Machine-learning estimates, not calculations

{"formula": "FeB-type ZrGe(001) grown on orthorhombic Ni₂Ge(100)", "xc": "ML-predicted r2SCAN+rVV10", "work of separation [J/m²]": 3.1}
{"formula": "orthorhombic Pd₇Se₄(110) grown on kagome CoSn(101̄0)", "xc": "ML-predicted r2SCAN+rVV10", "work of separation [J/m²]": 2.95}
{"formula": "orthorhombic Nb₂B₃(010) grown on chalcopyrite-type CuPN₂(101)", "xc": "ML-predicted r2SCAN+rVV10", "remark": "this method failed a lab check: work of separation", "work of separation [J/m²]": 3.41}
{"formula": "Pm-3m LaZn(110) on P4/mmm MnPd(110)", "xc": "ML-predicted r2SCAN+rVV10", "work of separation [J/m²]": 2.66}
{"formula": "η′-Cu₆Sn₅(110) grown on rock-salt LiI(100)", "xc": "ML-predicted r2SCAN+rVV10", "remark": "this method failed a lab check: work of separation", "work of separation [J/m²]": 0.41}
{"formula": "hexagonal CrSi₂(101̄0) grown on zinc-blende ZnTe(110)", "xc": "ML-predicted r2SCAN+rVV10", "work of separation [J/m²]": 1.57}
{"formula": "orthorhombic TiSi(001) grown on wurtz-stannite Cu₂MgSiS₄(010)", "xc": "ML-predicted r2SCAN+rVV10", "remark": "this method failed a lab check: work of separation", "work of separation [J/m²]": 1.05}
{"formula": "cubic LiBr(110) grown on perovskite KMgH₃(100)", "xc": "ML-predicted r2SCAN+rVV10", "work of separation [J/m²]": 0.37}
{"formula": "tetragonal Nb₅Si₃(101) grown on trigonal HfS₂(0001)", "xc": "ML-predicted r2SCAN+rVV10", "remark": "this method failed a lab check: work of separation", "work of separation [J/m²]": 1.62}
{"formula": "1T-PtTe₂(0001) grown on orthorhombic Cu₃Sn(100)", "xc": "ML-predicted r2SCAN+rVV10", "work of separation [J/m²]": 0.9}
{"formula": "bcc Mo(110) grown on α-BiTaO₄(010)", "xc": "ML-predicted r2SCAN+rVV10", "remark": "this method failed a lab check: work of separation", "work of separation [J/m²]": 1.01}
{"formula": "fcc Pd(111) grown on cubic Rb₂TeCl₆(111)", "xc": "ML-predicted r2SCAN+rVV10", "remark": "this method failed a lab check: work of separation", "work of separation [J/m²]": 0.55}
{"formula": "hexagonal MgB₂(0001) grown on cubic ScSe(100)", "xc": "ML-predicted r2SCAN+rVV10", "work of separation [J/m²]": 3.07}
{"formula": "tetragonal CdZnTe₂(100) [zincblende (110)] grown on tetragonal CuInS₂(110)", "xc": "ML-predicted r2SCAN+rVV10", "work of separation [J/m²]": 0.43}
{"formula": "orthorhombic Ti₉Se₂(010) grown on tetragonal Zr₉S₂(001)", "xc": "ML-predicted r2SCAN+rVV10", "work of separation [J/m²]": 2.79}
{"formula": "Immm K2PtS2(001) on P63mc AlN(10-10)", "xc": "ML-predicted r2SCAN+rVV10", "work of separation [J/m²]": 0.48}